# Surrogate-model predictions for real and hypothetical materials

With ML-r2SCAN+rVV10, we obtain for C17H18O5 in C2 a mh* of 11 mₑ.

With ML-r2SCAN, we obtain for Ca3AlB3C2O13 in Cmme, #67 a predicted E_gap of 5.8 eV.

With ML-r2SCAN, we obtain for the (11-21) facet of Sc9Al8B12 in P-3m1, #164 a work function φ of 3.8 eV.

With ML-r2SCAN, we obtain for Ga12Sb3AsSe12 in Ibca (at 300 K) a phonon thermal conductivity of the isotopically pure crystal of 5 W m-1 K-1.

Calculations on ZrTh3O8 in Pmmm, #47 with ML-r2SCAN, quasi-harmonic to first order yield a direction-averaged linear expansion coefficient αL(300 K) computed with the r2SCAN functional of 8 10⁻⁶/K.

Calculations on amorphous SiO2/HfO2 with an oxide layer of 50% W and 50% Zr with ML-r2SCAN (remark: a learned potential made the glass; this method failed a lab check; the HfO2 is largely crystalline) yield a shift in threshold voltage of -0.15 V.

With ML-r2SCAN+rVV10 with HSE06 band edges, we obtain for a PrAlO3(0001)/Si(100) heterostructure (remark: 4f levels left out) a valence band offset (PrAlO3 relative to Si) of -4.0 eV.

With ML-r2SCAN+rVV10, we obtain for In2O3-SnO2-SiO2-ZnO glass (29.9 mol% SiO2, 19.8 mol% In2O3 and 15.6 mol% ZnO, balance SnO2) (remark: a learned potential made the glass) a ΔE_form of -2.1 eV atom⁻¹.

With an ML model of a dielectric-dependent hybrid with spin–orbit coupling, we obtain for the β-Al1.25In0.25Ga0.5O3/β-Al0.5In0.25Ga1.25O3 heterojunction grown on β-Ga2O3(−201) (remark: this method failed a lab check) a conduction band offset (β-Al0.5In0.25Ga1.25O3 relative to β-Al1.25In0.25Ga0.5O3) of -0.5 eV.

With ML-r2SCAN, we obtain for Sr10MnRu4O20 in I4/m, #87 a shear elastic modulus of 70 GPa.

Calculations on a film of Mo2N on GaN(000-1) with ML-r2SCAN yield an energy per unit interface area of 1.2 J m-2.

Calculations on the (001) surface of RbSn2Br5 in I4/mcm (from the bulk band edges) with ML-r2SCAN+rVV10 yield an IP of 5.3 eV.

Calculations on the PbTiO3/SrZrO3 heterojunction grown on BaTiO3(001) with an ML model of a dielectric-dependent hybrid with spin–orbit coupling (remark: this method failed a lab check) yield a conduction band offset (SrZrO3 relative to PbTiO3) of 2.0 eV.

With ML-G0W0 with spin-orbit coupling, we obtain for C5H12MgN2O9 in P-1, #2 a predicted E_gap of 7.4 eV.

Calculations on Cs3Ag2ZnCl9 in P-3m1, #164 with ML-HSE06 yield a predicted E_gap of 0.0 eV.

With ML-HSE06 with spin–orbit coupling, we obtain for the In0.5Ga0.5As0.5Sb0.5/In0.9375Al0.0625As0.875Sb0.125 heterojunction grown on InAs(001) (remark: this method failed a lab check) a conduction band offset (In0.9375Al0.0625As0.875Sb0.125 relative to In0.5Ga0.5As0.5Sb0.5) of -0.3 eV.

With ML-r2SCAN+rVV10, we obtain for the TiSe2/single-layer BiOCl contact an unrelaxed work of separation W_sep of 0.2 J m-2.

Calculations on Ge25Sb61Te14 glass with ML-r2SCAN with HSE06's shift (remark: a learned potential made the glass; this method failed a lab check) yield a predicted Eg (Tauc) of 0.3 eV.

Calculations on Sr2BiNbO6 in Fm-3m, #225 with ML-r2SCAN yield a predicted E_gap of 2.3 eV.

Calculations on a hexagonal GaN(11-20)/ZnAl2O4(110) heterostructure with ML-r2SCAN+rVV10 with HSE06 band edges yield a valence band offset (GaN relative to ZnAl2O4) of 1.4 eV.

Calculations on a neutral Y vacancy in YAl3In6Ir3 in Pnma (Y-rich) with ML-r2SCAN yield a formation energy E_f of 2.7 eV.

Calculations on Sc2FeGe3 in Cm, #8 with ML-r2SCAN yield a Drude plasma frequency of 2.1 eV.

Calculations on Ga_Si in Mg2SiO4 in Pnma, #62 with an ML model of the study of a defect (r2SCAN, against HSE06's band edges) (remark: further charges may be stable) yield a defect formation energy at mid-gap under the most favorable growth conditions of 0.5 eV.

Calculations on BaCaTh2O6 in P-3m1, #164 with ML-r2SCAN yield a high-frequency dielectric constant ε∞ (r2SCAN) of 4.0.